Crystal; Space group; Method; Formation energy [eV per atom]
ScYCrO6; P312; ML-r²SCAN; -2.87